Machine-learning estimates, not calculations

ML-estimated r²SCAN+rVV10 predicts that Zn(0001) on AlN(10−10) (wurtzite structure) (remark: this method failed its lab check) has an ideal work of separation (W_sep) of 1.5 J m⁻².